# Approximate values from a learned model

With ML-DFT-r2SCAN, we obtain for TaV₂Mo₂ (No. 166) an incompressibility of 222 GPa.
With ML-DFT-r2SCAN, we obtain for Rb₂Zn₁₁S₁₂ (No. 115) an incompressibility of 61 GPa.
Calculations on Sr2Zn4Ni16Ag5Sn4Ge2 (P4/mmm) with ML-DFT-r2SCAN yield an incompressibility of 113 GPa.
Calculations on Cs₄(CN)I₃ (No. 160) with ML-DFT-r2SCAN yield an incompressibility of 12 GPa.
Calculations on KSc₂Ti₆C₈ (No. 65) with ML-DFT-r2SCAN yield an incompressibility of 131 GPa.
Calculations on BaMnN₃ (No. 63) with ML-DFT-PBEsol yield an incompressibility of 95 GPa.
Calculations on BaCoNiP₂ (No. 119) with ML-DFT-r2SCAN yield an incompressibility of 83 GPa.
Calculations on Cu2PO4 (P-1) with ML-DFT-r2SCAN yield an incompressibility of 79 GPa.